Estimates, from a fitted model

# ML-estimated band gap [electron volts]; ML-estimated characteristic Debye temperature [K]; ML-estimated highest Raman-active frequency [THz]; ML-estimated linear thermal expansion coefficient [10⁻⁶/K]; ML-estimated relative permittivity
CsPrGeTe4 (P212121), 1.2 130 7.0 21.8 12.6
Cd0.61Ca0.39O, 3.2 400 13 13.9 16.3
ZrS₁.₈₅O₀.₁₅, 1.9 280 12 12.4 25.1
Al0.11B0.89N, 5.7 1200 40 2.7 6.7
MoMn₃O₆, 2.2 420 23 11.0 23.8
K₁.₅Na₀.₅ZnSn₃Se₈, 2.0 160 8.2 18.8 10.5
Cl₃CsCu₀.₀₆Ni₀.₉₄ (P6₃/mmc), 3.1 170 10 29.8 6.0
Pt₃K₂S₄, 1.9 140 11 26.3 10.3
RbTaSeO6, 3.9 310 30 11.8 17.2
I₃P₂Pt₄, 1.3 140 14 16.3 10.9
Ce₃AsO₇, 3.1 380 24 9.3 15.5
CSN, 3.7 210 75 26.7 4.38
HoFe₀.₁₁Cr₀.₈₉O₃, 2.7 520 21 8.6 19.7
Na2Cd(SeO3)2, 4.7 320 24 23.8 8.3
KAs₀.₆P₀.₄F₆, 7.5 180 25 34.4 4.73
Ga₀.₃As₁.₇S₀.₁₅, 1.2 260 11 11.1 15.3
Cs2CdGeS4, 3.3 160 13 23.4 8.0
Nb₂Sb₂PbO₉, 2.9 350 26 8.9 119
Si₀.₂Sn₀.₈O₂, 4.1 570 27 4.9 12.7
EuAl₀.₀₆Ge₀.₉₄S₃, 2.2 250 13 11.6 10.3
MnCl₀.₉₉O₀.₀₁ (F-43m), 2.9 230 8.3 23.6 8.0
LiBr₀.₇Cl₀.₃ (Fm-3m), 7.6 290 6.3 47.0 12.5
Cr₁.₁Cu₅Ta₉.₉O₃₀, 2.5 420 27 4.8 29.0
Na2ZnPHSe5, 2.5 190 32 23.2 9.5
Ca₁₅Ge₃N₁₄, 2.1 460 22 12.3 14.6
NaCsTe, 2.8 140 4.6 33.8 8.5
Bi1.24Sb0.76Te2S, 0.30 180 5.9 16.0 110
Dy3InSe6, 1.7 220 6.6 12.1 16.7
Ba5Sb1.8Te1.2, 0.75 160 3.9 18.6 17.7
RbSbO2, 3.0 200 19 24.3 8.8
Sn₀.₉₅Ti₀.₀₅F₂, 3.6 160 15 24.6 20.9
Li2Ru0.98Pt0.02F6, 2.5 400 19 21.6 7.2